# Values estimated by a neural network for known or invented materials (not calculations)

ML-HSE06 + SOC run on GaAs/In0.375Al0.625P on In0.875Al0.125P(001) (remark: this method failed a lab check) finished: E_v(GaAs) - E_v(In0.375Al0.625P) = 0.73 eV
ML-HSE06 + SOC run on MgSe0.6875Te0.3125/CdTe on ZnTe(110) (remark: this method failed a lab check) finished: E_v(MgSe0.6875Te0.3125) - E_v(CdTe) = -1.36 eV
ML-HSE06 + SOC run on interface of Zn0.75Cd0.25S0.8125Se0.1875 with Ge grown on Zn0.6875Cd0.3125S(110) (remark: this method failed a lab check) finished: E_v(Zn0.75Cd0.25S0.8125Se0.1875) - E_v(Ge) = -2.05 eV
ML-HSE06 + SOC run on interface of GaAs0.25Sb0.75 with Zn0.875Mg0.125S0.375Te0.625 grown on GaSb(001) (remark: this method failed a lab check) finished: E_v(GaAs0.25Sb0.75) - E_v(Zn0.875Mg0.125S0.375Te0.625) = 0.85 eV